Estimated by a model fitted to DFT

With ML-estimated HSE06, we obtain for a complex of substitutional Ge on the Al sublattice and interstitial Mn in wurtzite AlN (remark: shallow levels aren't counted) a transition level for +2/+1 relative to the VBM of 2.59 eV.
With ML-HSE06, we obtain for the Fe-on-Ga substitution directly beside Be on the Ga sublattice in zinc-blende GaAs (remark: shallow levels aren't counted) a 0/-1 thermodynamic level below the CBM of 1.22 eV.
Calculations on Mo on Ga's site next to a vacancy of Ga in monoclinic Ga2O3 with estimated HSE06 yield a binding energy (attraction positive) for Mo_Ga(+2) + v_Ga(-1) → Mo_Ga–v_Ga(+1) of 2.12 eV.
Calculations on Be on the Ga site paired with a Ga vacancy in the -4 charge state in GaP (zinc-blende) with ML-r2SCAN yield a diffusion barrier of 2.08 eV.
With ML-predicted HSE06, we obtain for Si occupying one In site immediately neighbouring the Cl interstitial in ZB InP a binding energy (positive if they attract) (Si_In(+1) + Cl_i(+1) → Si_In–Cl_i(+2)) of 0.01 eV.
With ML-estimated HSE06, we obtain for a nearest-neighbor pair of an extra, interstitial Fe atom and a Ta_La substitution in A-La2O3 a binding energy (positive if they attract) (Ta_La(+2) + Fe_i(+1) → Ta_La–Fe_i(+3)) of 0.25 eV.
Calculations on the N_O substitutional defect and substitutional B on the Zn site on neighbouring sites in wurtzite ZnO (P63mc) with ML-HSE06 yield an energy gain upon B_Zn(+1) + N_O(-1) → B_Zn–N_O(0) of 1.1 eV.
With ML-predicted HSE06, we obtain for a nearest-neighbor pair of an extra, interstitial beryllium atom and a Na_Ca substitution in alpha-CaF2 a Fermi-level-dependent binding energy at the conduction band's bottom of 0.15 eV.